(1 1 0) PaAuO$_4$ surface in No. 141, from the bulk band edges by ML-r2SCAN -> ionization potential 6.95 eV
(1 1 2) CoNiAl$_4$ surface in No. 123 by ML-RPBE -> hydrogen adsorption energy calculated with the RPBE functional -0.43 eV
Al$_8$O$_{13}$ in No. 148 by ML-HSE06, on the structure from r2SCANh -> ion-clamped dielectric constant from the HSE06 hybrid functional 3.08
(2 0 -1) Ti$_6$Sn$_5$ surface in No. 11 by ML-r2SCAN -> work function φ 4.32 eV
brucite-type cobalt(II) hydroxide by ML-r2SCAN+U+rVV10 -> effective mass (holes) 4.2 mₑ
CaTiO$_3$(100)–V(110) interface by ML-r2SCAN+rVV10 (remark: this method failed a lab check) -> reversible work per unit area to separate the interface into two free surfaces 2.62 J m-2
KSrGeNbO$_6$ in No. 216 by ML-r2SCAN -> effective mass (holes) 1.90 mₑ
antimony in No. 12, Zn at infinite dilution by ML-r2SCAN+rVV10 -> enthalpy of dissolution of the solute from its elemental form 0.41 eV
Nd$_2$ZnC$_2$ in No. 127, single Zn ↔ C site swap, charge: 0 by ML-r2SCAN -> swap energy ΔE$_{swap}$ for two nearby atoms 2.51 eV
Ti$_4$Tl$_3$ in No. 12 by ML-r2SCAN -> room-temperature resistivity 109 micro-ohm cm
I4/mmm Ca4P2O(001) on Pnnm FeSe2(101) by ML-r2SCAN+rVV10 with HSE06 band edges -> valence band step from FeSe$_2$ to Ca$_4$P$_2$O 0.14 eV
a-Hf$_{21.4}$W$_{6.4}$Y$_{4.1}$O$_{68.1}$ by ML-r2SCAN (remark: a learned potential made the glass) -> static relative permittivity ε$_r$ 17.1
P-62m TaN(10-10) on Pbca PdS2(001) by ML-r2SCAN+rVV10 with HSE06 band edges (remark: this method failed a lab check) -> barrier height Φ$_{Bn}$ 0.34 eV
PdGeS$_3$ in No. 12, Si dopant on a S site by ML-r2SCAN+rVV10 with HSE06 band edges (remark: further charges may be stable) -> (+/0) defect level above the top of the valence band 0.90 eV
interface between W$_3$N and a-HfO$_2$ by ML-r2SCAN (remark: a learned potential made the glass) -> work of separation with slabs frozen at the interface geometry 2.53 J m-2
a-Hf$_{29.6}$La$_3$Ta$_1$O$_{66.3}$ by ML-r2SCAN+rVV10 (remark: a learned potential made the glass) -> density 9.16 g/cm3